Machine-learning estimates, not calculations

## TaNi2 (001) [I4/mmm] covered by Ta3Al2C (100) [P4132]
estimated r2SCAN+rVV10 results
ideal work of separation (W_sep): 5.28 J/m²

## Mo (110) on a Mg-terminated MgB2 (0001) substrate
estimated r2SCAN+rVV10 results
remark: this method has passed no lab check, and failed one on pairs that react
separation work: 3.13 J/m²

## Fd-3m Si(110) on R-3m Bi2Te2Se(0001)
estimated r2SCAN+rVV10 results
ideal work of separation (W_sep): 0.46 J/m²

## NiAl(110) on HfN(110) (rock salt structure)
estimated r2SCAN+rVV10 results
remark: this method has passed no lab check, and failed one on pairs that react
separation work: 3.05 J/m²

## SiSe2 (010) [Ibam] covered by CdSe (100) [F-43m]
estimated r2SCAN+rVV10 results
ideal work of separation (W_sep): 0.34 J/m²

## MnTe (10-10) [P63/mmc] covered by LaS (100) [Fm-3m]
estimated r2SCAN+rVV10 results
remark: this method failed a lab check: work of separation
ideal work of separation (W_sep): 0.8 J/m²

## ZnSe (110) [F-43m] covered by CoSi (100) [P213]
estimated r2SCAN+rVV10 results
remark: this method failed a lab check: work of separation
ideal work of separation (W_sep): 0.93 J/m²

## ZnWO4 (010) [P2/c] covered by Ti (10-10) [P63/mmc]
estimated r2SCAN+rVV10 results
remark: this method failed a lab check: work of separation
ideal work of separation (W_sep): 3.15 J/m²

## La (0001) [P63/mmc] covered by TaMoN (001) [P4/nmm]
estimated r2SCAN+rVV10 results
ideal work of separation (W_sep): 2.12 J/m²

## Bi2O2Se (112) [I4/mmm] covered by Hf2Ge (101) [I4/mcm]
estimated r2SCAN+rVV10 results
remark: this method failed a lab check: work of separation
ideal work of separation (W_sep): 2.1 J/m²

## P (010) [Cmce] covered by YGe (001) [Cmcm]
estimated r2SCAN+rVV10 results
remark: this method failed a lab check: work of separation
ideal work of separation (W_sep): 1 J/m²

## CdSe (0001)A [P63mc] covered by RbNdS2 (0001) [R-3m]
estimated r2SCAN+rVV10 results
ideal work of separation (W_sep): 0.29 J/m²